Please note that all values here are machine-learned estimates of the indicated method's results, not actual calculations or measurements. Some random noise has been added.

With exchange and correlation described by estimated HSE06, the trap binding energy (last interstitial only, all species neutral, positive if trapped) for the defect in Si (Fd-3m) made by adding an extra Mo atom between lattice sites to the vacancy-centred C4V cluster is 2.2 eV.
The estimated HSE06 result for the vacancy-dopant cluster binding energy (amount by which the neutral cluster lies below all its isolated neutral parts) of a monovacancy with one Se and three B substituted in its first shell in Si (Fd-3m) is 4.9 eV.
The estimated HSE06 number for the interstitial binding energy (relative to the existing neutral cluster and a distant neutral interstitial, positive if bound) of Si (Fd-3m) containing the Al interstitial attached to a dopant-vacancy complex of composition AlV is 4.7 eV.
Evaluating the cluster binding energy (isolated neutral vacancy and dopants minus the neutral cluster) for a vacant site bordered by one Al and two Zn in substitutional positions in germanium with estimated HSE06 gives about 2.54 eV.
In the case of a defect pair in germanium with interstitial Mn next to a single Ag interstitial, the pair stabilization energy (energy saved by combining two neutral defects into a neutral complex) from estimated HSE06 is 0.9 eV.
Question: For the nearest-neighbour configuration of Ti occupying one Si site and vanadium at an interstitial site in silicon, what is the pair binding energy (energy of the isolated neutral defects minus that of the neutral pair) in estimated HSE06? Answer: about 1.6 eV.
Note that the estimated HSE06 association energy (energy released on pairing, with all species neutral) for a single Li atom replacing Si paired with Co at an interstitial site at nearest-neighbour distance in Si is 2.65 eV.
